Machine-learning estimates (not simulated directly):

Calculations on ZrPt5Ge (space group P4/mmm, No. 123) with ML-r²SCAN yield a shear modulus μ of 81 GPa. Calculations on the AlN(0001)–Nb2Se interface with ML-r²SCAN with HSE06 band edges (remark: this method failed a lab check) yield an n-type Schottky barrier of 1.75 eV.